Machine-learning estimates, not calculations

With estimated HSE06, we obtain for Ag on Ga's site next to interstitial F in wurtzite GaN (space group P63mc) a binding energy Eb (positive if bound) for neutral pair from neutral constituents of 1.07 eV.

Calculations on Vac(Si)-mediated Cu(Si) diffusion in nickel disilicide (NiSi2) (space group Fm-3m) (fluorite-type) with ML-predicted r²SCAN yield a migration barrier of 1.71 eV.

With ML-HSE06, we obtain for the As(Te)–Be(Cd) pair in sphalerite-type cadmium(II) telluride a binding energy Eb (positive if bound) for As(Te)^{1+} + Be(Cd)^{0} ⇌ (As(Te)–Be(Cd))^{1+} of 0.17 eV.

With ML-predicted HSE06, we obtain for migration of the iron interstitial in indium gallium zinc oxide (InGaZnO4) (space group P2/m) (ordered crystalline, q = 0) a migration barrier of 0.55 eV.

With estimated HSE06, we obtain for F on O's site next to Re on Al's site in α-Al2O3 (space group R-3c) (remark: shallow levels aren't counted) a (1-/2-) thermodynamic transition level above the valence band edge of 7.27 eV.

With ML-predicted HSE06, we obtain for the Sn(Si)–Li(i) pair in β-trisilicon tetranitride (remark: shallow levels aren't counted) a (1+/1-) thermodynamic transition level above the valence band edge of 3.36 eV.

With estimated HSE06, we obtain for the C(In)–Si(In) pair in cubic diindium trioxide a binding energy Eb (positive if bound) for neutral pair from neutral constituents of 0.82 eV.

Calculations on Mg on Hf's site next to interstitial Na in monoclinic HfO2 (space group P21/c) with ML-HSE06 yield a binding energy Eb (positive if bound) for n-type limit, EF = Ec of 0.87 eV.